{"compound": "Ag1 Al3 As2 Ge3 Se8", "space_group": "C2/c, no. 15", "method": "ML-r2SCAN+rVV10", "hole mass [m_e]": 1.35}
{"compound": "ordered CdSiSb₀.₅P₁.₅", "space_group": "C2, no. 5", "method": "ML-r²SCAN", "hole mass [m_e]": 0.36}
{"compound": "Ce1 Cs2 I6 Li1", "space_group": "Fm3̄m, no. 225", "method": "ML-r2SCAN+U+rVV10", "hole mass [m_e]": 8.6}
{"compound": "TbLu2Zr4Ag2PO16", "space_group": "C2/c", "method": "ML-r²SCAN", "hole mass [m_e]": 8.5}
{"compound": "AlVO4", "space_group": "C2/m", "method": "ML-r2SCAN+rVV10", "hole mass [m_e]": 3.6}
{"compound": "KAgMg2F6", "space_group": "Fm-3m", "method": "ML-r²SCAN", "hole mass [m_e]": 9.6}
{"compound": "aluminum molybdate (Al₂Mo₃O₁₂)", "space_group": "R3̄c, no. 167", "method": "ML-r2SCAN+rVV10, averaged at 300 K", "mean hole mass [mₑ]": 5.7}
{"compound": "C₁₄H₁₃BrClN₃O₃", "space_group": "P1̄, no. 2", "method": "ML-r2SCAN+rVV10", "hole mass [m_e]": 9.5}
{"compound": "Cs5 Ga1 Pd3 Se7", "space_group": "C2/m, no. 12", "method": "ML-r2SCAN+rVV10", "hole mass [m_e]": 4.2}
{"compound": "Cu1 Ni9 O10", "space_group": "P1̄, no. 2", "method": "ML-r2SCAN+U", "hole mass [m_e]": 3.4}
{"compound": "Co1 I2 O2 Sr2", "space_group": "I4/mmm, no. 139", "method": "ML-r2SCAN+U", "hole mass [m_e]": 1.08}
{"compound": "Cs5 I3 O2 Rb2", "space_group": "I4/mmm, no. 139", "method": "ML-r2SCAN+rVV10", "hole mass [m_e]": 1.83}
{"compound": "K1 Mo2 N12 Nb1 Si6", "space_group": "P6̄2m, no. 189", "method": "ML-r²SCAN", "hole mass [m_e]": 1.49}
{"compound": "VCr4Ga3Cu2O15", "space_group": "P-3m1", "method": "ML-r²SCAN", "hole mass [m_e]": 6.8}
{"compound": "Br4 Cs1 Cu2 Tl1", "space_group": "I222, no. 23", "method": "ML-r2SCAN+rVV10", "hole mass [m_e]": 1.94}
{"compound": "TiAgZr2F11", "space_group": "P-1", "method": "ML-r²SCAN", "hole mass [m_e]": 14.1}
{"compound": "Ni2 O8 Pt3", "space_group": "C2/m, no. 12", "method": "ML-r2SCAN+U", "hole mass [m_e]": 3.00}
{"compound": "F4 Fe1 Pd1", "space_group": "C2/c, no. 15", "method": "ML-r²SCAN", "hole mass [m_e]": 10.8}
{"compound": "RbGd3F10", "space_group": "P63mc", "method": "ML-r²SCAN", "hole mass [m_e]": 23.2}
{"compound": "Cs3 H5 Pt1", "space_group": "C2, no. 5", "method": "ML-r2SCAN+rVV10", "hole mass [m_e]": 1.79}
{"compound": "Be1 Ge1 Na2 Te4", "space_group": "I4̄, no. 82", "method": "ML-r²SCAN", "hole mass [m_e]": 0.55}
{"compound": "Cu3 O4 Tl1", "space_group": "P1̄, no. 2", "method": "ML-r2SCAN+U", "hole mass [m_e]": 2.49}
{"compound": "Na2 O12 Sn1 Te3", "space_group": "R3̄m, no. 166", "method": "ML-r²SCAN", "hole mass [m_e]": 3.4}
{"compound": "Cs1 Na2 S4 Sb1", "space_group": "I4̄2m, no. 121", "method": "ML-r2SCAN+rVV10", "hole mass [m_e]": 2.84}
{"compound": "Au1 Br2 Ga1", "space_group": "P4/mmm, no. 123", "method": "ML-r2SCAN+rVV10", "hole mass [m_e]": 0.34}
{"compound": "Ce1 Cl1 Te1", "space_group": "Pnma, no. 62", "method": "ML-r2SCAN+rVV10", "hole mass [m_e]": 7.9}
{"compound": "C11H11NO3", "space_group": "P-1", "method": "ML-r2SCAN+rVV10", "hole mass [m_e]": 8.0}
{"compound": "In3 Li1 Na2 S3 Se3", "space_group": "P2₁2₁2₁, no. 19", "method": "ML-r2SCAN+rVV10", "hole mass [m_e]": 1.70}
{"compound": "C₁₃H₄O₂S₅", "space_group": "P1̄, no. 2", "method": "ML-r2SCAN+rVV10, averaged at 300 K", "mean hole mass [mₑ]": 4.4}
{"compound": "B2 Ca1 O6 Pb1", "space_group": "R3̄, no. 148", "method": "ML-r²SCAN", "hole mass [m_e]": 2.96}
{"compound": "Sn2 Sr3", "space_group": "P4₃2₁2, no. 96", "method": "ML-r²SCAN", "hole mass [m_e]": 1.41}
{"compound": "Cl8 H2 Rb1 Sb1", "space_group": "P1̄, no. 2", "method": "ML-r2SCAN+rVV10", "hole mass [m_e]": 5.7}